Surrogate-model predictions

We ran estimated HSE06 on P on O's site next to interstitial Na in bixbyite In2O3 (Ia-3) and found that its binding energy (positive if they attract) (Fermi level at mid-gap) is -1.02 eV.

When Ti_B–C_i in hexagonal boron nitride is calculated with estimated HSE06, the binding energy (positive if they attract) (between neutral defects) is 1.93 eV.

We ran ML-predicted HSE06 on Zn_Mo–C_i in 2H-molybdenum disulfide (No. 194) and found that its binding energy (positive if they attract) (Zn_Mo(-1) + C_i(+1) → Zn_Mo–C_i(0)) is 2.57 eV.

When W on Ga's site next to interstitial Be in wurtzite GaN (P63mc) is calculated with ML-predicted HSE06, the binding energy (positive if they attract) (W_Ga(0) + Be_i(+2) + e⁻ → W_Ga–Be_i(+1)) is 1.13 eV.

We ran ML-estimated HSE06 on As_O–Ga_i in monoclinic gallium oxide and found that its binding energy (positive if they attract) (As_O(+1) + Ga_i(+3) → As_O–Ga_i(+4)) is -0.33 eV.

When Mg on Si's site next to Te on O's site in alpha-quartz SiO2 (P3221) is calculated with surrogate HSE06, the binding energy (positive if they attract) (between neutral defects) is 5.01 eV.

When F_i–Ni_i in monoclinic hafnium oxide is calculated with estimated HSE06, the binding energy (positive if they attract) (between neutral defects) is 2.64 eV.

When Ge on Al's site next to Sb on Al's site in wurtzite AlN (P63mc) is calculated with estimated HSE06, the binding energy (positive if they attract) (Ge_Al(-1) + Sb_Al(-1) → Ge_Al–Sb_Al(-2)) is 0.7 eV.

We ran ML-HSE06 on Mg_i–Mn_i in magnesium oxide (MgO) and found that its binding energy (positive if they attract) (Mg_i(+1) + Mn_i(0) → Mg_i–Mn_i(+1)) is 1.13 eV.

We ran ML-predicted HSE06 on C_i–Cu_i in corundum (alumina) and found that its binding energy (positive if they attract) (Fermi level at the valence band's top) is -3.18 eV.

When Pd_Si–Sb_Si in silicon (Si) is calculated with ML-predicted HSE06, the binding energy (positive if they attract) (between neutral defects) is 0.85 eV.

When C_Sn–Cd_Sn in cassiterite (tin dioxide) is calculated with ML-estimated HSE06, the binding energy (positive if they attract) (C_Sn(+1) + Cd_Sn(0) → C_Sn–Cd_Sn(+1)) is 1.4 eV.

When Be_Si–Ti_Si in β-silicon nitride is calculated with ML-HSE06, the binding energy (positive if they attract) (Be_Si(-2) + Ti_Si(-1) → Be_Si–Ti_Si(-3)) is -0.98 eV.

We ran estimated HSE06 on Al_Ge–Ca_Ge in rutile germanium dioxide (No. 136) and found that its binding energy (positive if they attract) (Al_Ge(-1) + Ca_Ge(0) → Al_Ge–Ca_Ge(-1)) is 0.44 eV.

When F_i–H_i in cubic diamond (carbon) is calculated with surrogate HSE06, the binding energy (positive if they attract) (F_i(-1) + H_i(+1) → F_i–H_i(0)) is 2.63 eV.

We ran ML-estimated HSE06 on Fe on Al's site next to Te on As's site in zinc-blende AlAs (F-43m) and found that its binding energy (positive if they attract) (between neutral defects) is 1.82 eV.

We ran ML-estimated HSE06 on N on O's site next to Sc on Cu's site in Cu2O (Pn-3m) and found that its binding energy (positive if they attract) (Fermi level at mid-gap) is 1.56 eV.

We ran surrogate HSE06 on Al on Ti's site next to interstitial Cl in rutile TiO2 (P42/mnm) and found that its binding energy (positive if they attract) (between neutral defects) is 2.11 eV.

When Mn_Ga–Cu_i in gallium phosphide (GaP) is calculated with ML-estimated HSE06, the binding energy (positive if they attract) (Fermi level at the valence band's top) is 0.46 eV.

When Co_i–Mn_i in HZO (HfZrO4) (No. 7) (chemically ordered alloy) is calculated with ML-HSE06, the binding energy (positive if they attract) (Fermi level at the conduction band's bottom) is 0.39 eV.

We ran ML-HSE06 on Ga on Si's site next to Sc on C's site in 4H-SiC (P63mc) and found that its binding energy (positive if they attract) (Ga_Si(-1) + Sc_C(+2) → Ga_Si–Sc_C(+1)) is 1.65 eV.

We ran estimated HSE06 on N_P–Ti_In in indium phosphide (InP) and found that its binding energy (positive if they attract) (N_P(0) + Ti_In(+1) → N_P–Ti_In(+1)) is -0.09 eV.

We ran surrogate HSE06 on a vacancy of Y next to interstitial vanadium (V, which isn't a vacancy) in cubic Y2O3 (Ia-3) and found that its binding energy (positive if they attract) (between neutral defects) is 9.45 eV.

We ran ML-HSE06 on N_O–K_i in hexagonal lanthanum oxide (No. 164) and found that its binding energy (positive if they attract) (N_O(+2) + K_i(+1) → N_O–K_i(+3)) is -0.15 eV.

When B_Si–Be_i in sinoite (disilicon dinitride oxide) is calculated with estimated HSE06, the binding energy (positive if they attract) (B_Si(-1) + Be_i(+2) → B_Si–Be_i(+1)) is 2.77 eV.

We ran surrogate HSE06 on Ag on Zn's site next to interstitial Cr in wurtzite ZnO (P63mc) and found that its binding energy (positive if they attract) (Ag_Zn(-1) + Cr_i(+2) → Ag_Zn–Cr_i(+1)) is 1.71 eV.

We ran ML-HSE06 on Ag_Zn–Lu_Zn in IGZO (InGaZnO4) (No. 10) (chemically ordered alloy) and found that its binding energy (positive if they attract) (Ag_Zn(0) + Lu_Zn(+1) → Ag_Zn–Lu_Zn(+1)) is 0.13 eV.

We ran estimated HSE06 on In on Zr's site next to La on Zr's site in monoclinic ZrO2 (P21/c) and found that its binding energy (positive if they attract) (between neutral defects) is 1.27 eV.

We ran surrogate HSE06 on Be_La–N_O in rhombohedral lanthanum aluminate (No. 167) and found that its binding energy (positive if they attract) (Be_La(-1) + N_O(-1) → Be_La–N_O(-2)) is 0.18 eV.

We ran ML-predicted HSE06 on Ag_Ge–V_Ge in germanium (Ge) and found that its binding energy (positive if they attract) (Fermi level at the valence band's top) is 2.13 eV.

When Cl on Se's site next to Mn on W's site in 2H-WSe2 (P63/mmc) is calculated with ML-estimated HSE06, the binding energy (positive if they attract) (Cl_Se(+1) + Mn_W(-1) → Cl_Se–Mn_W(0)) is 0.92 eV.